Estimates for ideal, clean interfaces

When ZrB12 (111) deposited on CoPt (001) is calculated with ML-r2SCAN+rVV10, the work of separation is 5.62 J/m².
When LaCu2 (10-11) deposited on cubic TaN (100) is calculated with ML-r2SCAN+rVV10, the work of separation is 1.8 J/m².
When HfW2 (100) deposited on YPd3 (100) is calculated with ML-r2SCAN+rVV10, the work of separation is 4.7 J/m².
When Cu (100) deposited on Lu (0001) is calculated with ML-r2SCAN+rVV10, the work of separation is 3.37 J/m².
We ran ML-r2SCAN+rVV10 on RuAl (110) deposited on TmAu (111) and found that its work of separation is 3.14 J/m².
When MnPt (110) deposited on DyCl3 (001) is calculated with ML-r2SCAN+rVV10 (remark: this method failed a lab check: work of separation), the work of separation is 0.66 J/m².
When PrMg (100) deposited on K3OI (100) is calculated with ML-r2SCAN+rVV10 (remark: this method failed a lab check: work of separation), the work of separation is 1.15 J/m².
We ran ML-r2SCAN+rVV10 on P42/mnm CoGa3(100) on Fd-3m Ge(100) (remark: this method failed a lab check: work of separation) and found that its work of separation is 1.9 J/m².
When Ni3Si (110) deposited on Ni2Si (100) is calculated with ML-r2SCAN+rVV10, the work of separation is 4.95 J/m².
We ran ML-r2SCAN+rVV10 on Cu (110) deposited on AgScSe2 (10-10) (remark: this method failed a lab check: work of separation) and found that its work of separation is 1.58 J/m².
When Fm-3m Al(110) on P-3m1 Nd2O3(0001) is calculated with ML-r2SCAN+rVV10 (remark: this method failed a lab check: work of separation), the work of separation is 1.12 J/m².
We ran ML-r2SCAN+rVV10 on P-4m2 Ga2AsP(100) [zincblende (110)] on Fm-3m CaF2(110) and found that its work of separation is 0.87 J/m².
When Li (111) deposited on SrHBr (001) is calculated with ML-r2SCAN+rVV10 (remark: this method failed a lab check: work of separation), the work of separation is 0.28 J/m².
When P63/mmc MnAs(10-10) on Im-3m Cr(111) is calculated with ML-r2SCAN+rVV10, the work of separation is 2.92 J/m².
When WC (10-11) deposited on AlB2 (10-11) is calculated with ML-r2SCAN+rVV10, the work of separation is 3.62 J/m².
When VH2 (110) deposited on Hf5Te4 (100) is calculated with ML-r2SCAN+rVV10, the work of separation is 1.02 J/m².
When AlInP2 (001) [zincblende (100)] deposited on IrP3 (100) is calculated with ML-r2SCAN+rVV10, the work of separation is 1.35 J/m².
When YCu5 (10-10) deposited on ScGe (001) is calculated with ML-r2SCAN+rVV10, the work of separation is 2.43 J/m².
We ran ML-r2SCAN+rVV10 on IrGe (001) deposited on Al (110) and found that its work of separation is 2.68 J/m².
When V3B4 (001) deposited on MnIr (110) is calculated with ML-r2SCAN+rVV10, the work of separation is 4.85 J/m².
We ran ML-r2SCAN+rVV10 on Au (110) deposited on ThN (100) and found that its work of separation is 2.46 J/m².
When CoGa (111) deposited on cubic HfO2 (111) is calculated with ML-r2SCAN+rVV10 (remark: this method failed a lab check: work of separation), the work of separation is 1.43 J/m².
When Fm-3m Ir(110) on I4/mmm WSi2(001) is calculated with ML-r2SCAN+rVV10, the work of separation is 5.17 J/m².
When LuIr2 (111) deposited on RuAl2 (001) is calculated with ML-r2SCAN+rVV10 (remark: this method failed a lab check: work of separation), the work of separation is 4.25 J/m².
When a Sc (0001)/MgB2 (10−11) stack is calculated with ML-r2SCAN+rVV10 (remark: this method has passed no lab check, and failed one on pairs that react), the work of separation is 3.58 J/m².
When V3Sb (110) deposited on NbIr (101) is calculated with ML-r2SCAN+rVV10, the work of separation is 4.85 J/m².
When Ag2F (01-11) deposited on Pm (0001) is calculated with ML-r2SCAN+rVV10, the work of separation is 2.87 J/m².
When BaAg5 (10-10) deposited on AgGaTe2 (110) is calculated with ML-r2SCAN+rVV10 (remark: this method failed a lab check: work of separation), the work of separation is 1.41 J/m².
When Im-3m Li(110) on Pm-3m CsCl(110) is calculated with ML-r2SCAN+rVV10 (remark: this method failed a lab check: work of separation), the work of separation is 0.35 J/m².
We ran ML-r2SCAN+rVV10 on CaAg (010) deposited on FePd (101) and found that its work of separation is 2.4 J/m².
When PtAl (100) deposited on tetragonal HfO2 (001) is calculated with ML-r2SCAN+rVV10 (remark: this method failed a lab check: work of separation), the work of separation is 1.8 J/m².
We ran ML-r2SCAN+rVV10 on Fm-3m ScB12(100) on P63/mmc Sr(0001) and found that its work of separation is 2.35 J/m².